Surrogate-model predictions

[estimated r2SCAN+rVV10] P6/mmm LaZn5(0001) on P4/nmm PaAs2(001): work of separation = 1.6 J m-2
[estimated r2SCAN+rVV10] CaAgAs(10-10)/hexagonal CdS(0001)B interface: work of separation = 1.4 J m-2
[estimated r2SCAN+rVV10] Cu3Au(111)/La2GeI2(0001) interface (remark: this method failed a lab check: work of separation): work of separation = 0.4 J m-2
[estimated r2SCAN+rVV10] Sr2PdO3(001)/cubic HfO2(111) interface: work of separation = 0.6 J m-2
[estimated r2SCAN+rVV10] film of Ba(110) on SrMoO4(001) (remark: this method failed a lab check: a work of adhesion's change between two substrates): work of separation = 0.8 J m-2
[estimated r2SCAN+rVV10] Sr3GeO(010)/CaWO4(001) interface: work of separation = 1 J m-2
[estimated r2SCAN+rVV10] GaAs(110)/HgF2(110) interface: work of separation = 2 J m-2
[estimated r2SCAN+rVV10] Fe2B(001)/triclinic HfZrO4(001) [baddeleyite (001)] interface (remark: this method failed a lab check: work of separation): work of separation = 2.3 J m-2